# Surrogate-model predictions for real and hypothetical materials

ML-r²SCAN run on Mg3MoN4 [C2], (111) surface finished: ionization potential = 4.28 eV
ML-r2SCAN+rVV10 run on amorphous Zr54Si18Sr16Hf12 oxynitride with 28% N (remark: a learned potential made the glass) finished: gravimetric density = 5.38 g/cc
ML-r2SCAN+rVV10 run on melt-quenched amorphous Ge–As–Te (36 at.% Ge, 41 at.% As and 23 at.% Te) (remark: a learned potential made the glass) finished: ΔE_form = 0.10 eV atom⁻¹
ML-r2SCAN+rVV10 with HSE06 band edges run on P-4m2 AlInAs2(001) [zincblende (100)] on P2/c ScTaO4(010) finished: ΔE_v (AlInAs2 relative to ScTaO4) = 3.86 eV
ML-r2SCAN+rVV10 run on Pm-3m NbO(110) on Pm-3m LaPb3(110) (remark: this method failed a lab check) finished: ideal work of separation (W_sep) = 1.69 J m-2
ML-r²SCAN run on orthorhombic intermetallic Ca3Ag6Pt5 [Immm] finished: ħω_p = 3.97 eV
ML-r2SCAN+rVV10 run on tetragonal magnesium cadmium selenide (Mg4CdSe5) [I-4], (210) facet finished: ionization potential = 6.40 eV
ML-HSE06 with spin–orbit coupling run on Ga0.0625Al0.9375N–Ga0.875In0.125N heterointerface (substrate: ZnO(10−10)) (remark: this method failed a lab check) finished: ΔE_c (In0.125Ga0.875N relative to Al0.9375Ga0.0625N) = -1.29 eV
an ML model of the study of a defect (r2SCAN+rVV10, against HSE06's band edges, with one trapped carrier's self-interaction removed) run on monoclinic Cd2Zn2SSe3 [C2], substitutional La impurity at the Cd site (remark: further charges may be stable) finished: E_f(defect) at E_F = (E_V + E_C)/2 for the most favorable chemical potentials = 1.06 eV
ML-r2SCAN+rVV10 run on amorphous Te70Si30 oxynitride with 54% N (remark: a learned potential made the glass) finished: ΔE_form = -0.86 eV atom⁻¹
ML-r²SCAN run on melt-quenched amorphous silicon titanium oxide (Ti/(Si+Ti) = 0.17) (remark: a learned potential made the glass) finished: energy of formation per atom = -2.94 eV atom⁻¹
ML-r2SCAN+rVV10 with HSE06 band edges run on orthorhombic YCuS2 (001)/hexagonal MoSe2 (0001) heterojunction finished: ΔE_v (YCuS2 relative to MoSe2) = -0.72 eV
ML-r2SCAN+rVV10 run on monoclinic TaTe2 (20-1)/rhombohedral NaRhO2 (0001) stack (remark: this method failed a lab check) finished: ideal work of separation (W_sep) = 0.79 J m-2
ML-r²SCAN run on K2Sc2HfS6 [C2/m] finished: electron effective mass = 0.84 m₀
an ML model of the study of a defect (r2SCAN, against HSE06's band edges) run on rhombohedral magnesium zirconium oxide (MgZrO3) [R3c], Na interstitial defect (remark: further charges may be stable) finished: E_f(defect) at E_F = (E_V + E_C)/2 for the most favorable chemical potentials = 0.98 eV
ML-r2SCAN+rVV10 run on cubic Rb2PtCl6 (111)/cubic InP (110) stack (remark: this method failed a lab check) finished: ideal work of separation (W_sep) = 0.26 J m-2
ML-r²SCAN run on a-SiO2/a-HfO2 interface with Sr–Bi oxide interlayer (cation ratio 75:25) (remark: a learned potential made the glass; this method failed a lab check; the HfO2 is largely crystalline) finished: ΔV_th = -1.141 V
an ML model of the study of adsorption in HSE06+D4 (starting from r2SCAN's structures) run on CsC4O3N2H4Br [P21/c], (11-1) surface finished: ΔE_ads of H (HSE06-D4) = 0.52 eV
ML-r²SCAN run on tetragonal intermetallic Mn3TiRu4(211) surface [P4/mmm] finished: surface formation energy = 2.66 J m-2
ML-r2SCAN+rVV10 with HSE06 band edges run on hexagonal ZnO (10-10)/tetragonal Ag2ZnSnS4 (001) heterojunction finished: ΔE_v (ZnO relative to Ag2ZnSnS4) = -0.90 eV
ML-HSE06 run on tetragonal tin oxide (Sn3O4) [P4_2/mbc], substitutional S impurity at the O site (remark: further charges may be stable) finished: ε(0/-1) − E_v = 2.40 eV
ML-PBEsol run on monoclinic iron vanadium selenide (Fe2VSe4) [C2/m] finished: bulk resistivity at room temperature = 159 micro-ohm cm
ML-r²SCAN run on Hg5Pb3Ge8O24 [P-1] finished: lattice contribution to the thermal conductivity at 300 K (directional average, single isotope per element, r2SCAN + BTE) = 0.82 W/(m·K)
ML-r2SCAN, quasi-harmonic to first order run on monoclinic cobalt beryllium nitride (CoBe3N4) [C2/m] finished: r²SCAN orientation-averaged coefficient of linear thermal expansion at 300 K = 5.3 ppm/°C
ML-r²SCAN run on rhombohedral strontium yttrium selenide (SrY4Se5) [R-3m] finished: ħω_p = 4.06 eV
ML-r2SCAN+rVV10 with HSE06 band edges run on rhombohedral ZnSnF6 (11-20)/cubic Ca4Al6O13 (100) heterojunction finished: ΔE_v (ZnSnF6 relative to Ca4Al6O13) = -3.49 eV
ML-r2SCAN+rVV10 run on orthorhombic C3H5NO2SZn(001) surface [P2_12_12_1] finished: ionization potential = 6.02 eV
ML-r2SCAN+rVV10 run on hexagonal calcium selenide (CaSe2) [P6_3/mmc], temperature: 300 finished: lattice contribution to the thermal conductivity at 300 K (directional average, single isotope per element, r2SCAN + BTE) = 3.7 W/(m·K)
ML-r2SCAN+rVV10 with HSE06 band edges run on trigonal CaZn2P2 (0001)/cubic C (110) heterojunction finished: ΔE_v (CaZn2P2 relative to C) = 0.75 eV
ML-HSE06 run on rhombohedral La3Ti2ZnBiO8 [R-3] finished: static dielectric constant ε_0 = 39.8
ML-r²SCAN run on SrCo4O6 [P4/mmm] finished: ħω_p = 2.07 eV
ML-r²SCAN run on melt-quenched amorphous zinc magnesium oxide (Mg/(Zn+Mg) = 0.08) (remark: a learned potential made the glass) finished: ε_s = 11.7